Rough figures, taken from calculations and perturbed at random

Compound; Space group; System; Functional; Remark; Result
wurtzite AlN; P63mc; nearest-neighbor pair of a vacant Al site and substitutional B on the Al sublattice; approximate HSE06; B_Al–v_Al can rearrange into a lower defect; transition level for -2/-3 relative to the VBM 3.15 eV
monoclinic ZrO2; -; Mg on Zr's site next to Nb on Zr's site; approximate HSE06; the host may rearrange around Mg_Zr–Nb_Zr(+1); +1/-1 charge-state transition energy above the VBM 0.63 eV
hexagonal La2O3; -; O interstitial and Si on the La sublattice side by side; approximate HSE06; -; transition level above valence band (+1/-1) 1.95 eV
4H-SiC; -; F on C's site next to P on Si's site; approximate HSE06; -; position of the +1/0 level above the VBM 2.29 eV
monoclinic HfO2; -; first-neighbour pair formed by one N atom in place of a host O atom and the F interstitial; approximate HSE06; "N_O–F_i(+2) can rearrange into a lower defect; the host may rearrange around N_O–F_i(+2); N_O–F_i(0) can rearrange into a lower defect; N_O–F_i can rearrange into a lower defect"; +2/0 ionization level above the VBM 1.83 eV
h-BN; P63/mmc; V_B defect next to the Si-on-B substitution; approximate HSE06; "Si_B–v_B(-3) may not be converged; Si_B–v_B(-4) may not be converged; at or just beyond a band edge in HSE06"; thermodynamic -3/-4 level above the valence band 6.18 eV
wurtzite GaN; -; Sc atom occupying a Ga site next to a Ga_i interstitial; approximate HSE06; "Sc_Ga–Ga_i(+1) has rearranged away from the named sites; the host may rearrange around Sc_Ga–Ga_i(-1)"; position of the +1/-1 level above the VBM 2.46 eV
α-quartz SiO2; P3221; N replacing an O atom paired with S on the O site; approximate HSE06; "the host may rearrange around N_O–S_O(+3); N_O–S_O(+3) may not be converged; the host may rearrange around N_O–S_O(+2)"; ε(+3/+2) above the valence band maximum 0.03 eV
Hf0.5Zr0.5O2 in hafnia's polar orthorhombic form, with Hf and Zr in alternate (001) planes; -; extra H atom between lattice sites as a nearest neighbour of one C atom in place of a host O atom; approximate HSE06; -; location of ε(+5/+3) above the valence band edge 2.3 eV
bixbyite In2O3; -; complex of Si at an In site and a Zn_In substitution; approximate HSE06; the host may rearrange around Si_In–Zn_In(+2); thermodynamic charge transition level (+2/+1) from the valence band 0.67 eV
corundum (Al2O3); -; C in place of one O atom; approximate HSE06; -; transition level above valence band (+2/0) 3.14 eV
zinc-blende GaSb; -; Si at a site normally held by Sb and an empty Sb lattice site side by side; approximate HSE06; "Si_Sb–v_Sb(-2) can rearrange into a lower defect; the host may rearrange around Si_Sb–v_Sb(-2); Si_Sb–v_Sb can rearrange into a lower defect"; transition level above valence band (0/-2) 0.64 eV
zinc-blende BAs; -; C occupying one As site next to an empty As lattice site; approximate HSE06; "C_As–v_As(0) can rearrange into a lower defect; at or just beyond a band edge in HSE06"; ε(+1/0) above the valence band maximum 0.26 eV
β-Si3N4; -; vacancy on the Si site; approximate HSE06; "v_Si(-4) may not be converged; v_Si can rearrange into a lower defect"; thermodynamic charge transition level (-3/-4) from the valence band 3.71 eV
alpha-BeO; -; complex of F replacing an O atom and a H interstitial; approximate HSE06; -; (0/-2) level measured from the valence band maximum 8.65 eV
C; Fd-3m; Ge at a C site next to a vacancy on the C site; approximate HSE06; -; (0/-1) level measured from the valence band maximum 1.85 eV
HfSiO4; I41/amd; complex of a single Ti atom replacing Hf and P at a site normally held by Si at nearest-neighbour separation; approximate HSE06; -; position of the 0/-1 level above the VBM 5.87 eV
rock-salt MgO; -; Na substituting for Mg and N occupying one O site on neighbouring sites; approximate HSE06; -; location of ε(0/-1) above the valence band edge 1.42 eV
cuprite Cu2O; -; N on O's site next to N on O's site; approximate HSE06; -; transition level above valence band (0/-1) 0.67 eV
monoclinic Ga2O3; -; Zn on Ga's site; approximate HSE06; -; (+1/0) level measured from the valence band maximum 0.62 eV
zinc-blende InP; -; Cd substituting for In next to a P atom occupying an In site; approximate HSE06; -; transition level above valence band (0/-1) 0.54 eV
c-Si; -; interstitial Si; approximate HSE06; -; thermodynamic charge transition level (+2/0) from the valence band 0.85 eV